Within ML-hybrid DFT (HSE06), Li$_{3}$F$_{2}$ (space group #166) is found to have an estimated band gap of 0.00 eV.
Within ML-DFT (r2SCAN), a neutral Te vacancy in Sr$_{10}$As$_{2}$Te$_{7}$ (space group #36) (tellurium chemical potential at its upper limit) is found to have a formation energy of 4.42 eV.